{"formula": "AuCu on ZnO(10-10)", "xc": "ML-r²SCAN", "interfacial energy [J/m2]": 1.2}